Estimates for ideal, clean interfaces

| Compound | Functional | Remark | Result |
|---|---|---|---|
| tetragonal SrNb<sub>4</sub>O<sub>6</sub>(001) on FeB-type TiB(001) | ML-predicted r2SCAN+rVV10 | - | separation work 2.92 J/m2 |
| Pd(111) on BaF<sub>2</sub>(111) | ML-predicted r2SCAN+rVV10 | this method failed a lab check: a work of adhesion's change between two substrates | ideal work of separation (W<sub>sep</sub>) 0.65 J/m2 |
| α-Co<sub>2</sub>Si(001) on rhombohedral Fe<sub>2</sub>O<sub>3</sub>(10-11) | ML-predicted r2SCAN+rVV10 | this method failed a lab check: work of separation | separation work 2.28 J/m2 |
| hexagonal Sr(0001) on A15 Nb<sub>3</sub>Au(100) | ML-predicted r2SCAN+rVV10 | - | separation work 2.17 J/m2 |